Predictions of a model fitted to DFT:

crystal	space group	case	functional	remark	result
amorphous Si1O0.8N0.8 on InAs	-	-	ML-r2SCAN with hybrid band edges	a learned potential made the glass; this method failed a lab check	conduction-edge offset (Si1O0.8N0.8 relative to InAs) 4.18 eV
LiMg3AlTeO4	R-3m	-	ML-r2SCAN+rVV10	-	shear elastic modulus 59 GPa
crystalline Re3Ti gate electrode on a-Al2O3, interfacial oxygen 2 nm⁻²	-	-	ML-r2SCAN meta-GGA	a learned potential made the glass	ideal work of separation with unrelaxed surfaces 2.43 J m⁻²
Sn(100)/BaO(110) interface	-	-	ML-r2SCAN+rVV10 with HSE06 band edges	-	n-type Schottky barrier height 0.42 eV
a-Ga88B12 (at.%)	-	-	ML-r2SCAN+D3	a learned potential made the glass	formation energy per atom (ΔEf) -0.72 eV per atom
Cu2Sb on GaN(000-1)	-	-	ML-r2SCAN meta-GGA	-	areal energy density of the interface 1.37 J m⁻²
cubic NaI(110) grown on cubic Si(100)	-	-	ML-r2SCAN+rVV10	this method failed a lab check	work of separation per unit area 0.55 J m⁻²
SnLiFrS2	C2/m, #12	-	ML-r2SCAN+rVV10	-	estimated band-gap energy 1.86 eV
GaCdBO4	R-3, #148	-	ML-r2SCAN, quasi-harmonic to first order	-	mean linear thermal expansion coefficient at room temperature from r2SCAN 1.8 ppm/K
ordered Zr0.4Ti0.6O2	Cmc21, #36	-	ML-HSE06 hybrid DFT	without LO-TO splitting	top zone-centre optical mode 849 1/cm
Ca3SeS2	Immm, #71	N-on-S substitution	ML-DD-RSH-CAM	further charges may be stable	(0/-) level relative to the valence band maximum 1.67 eV
a-Mo52Co17Cr12B19 (at.%)	-	-	ML-r2SCAN meta-GGA	a learned potential made the glass	mass density 8.91 g/cm3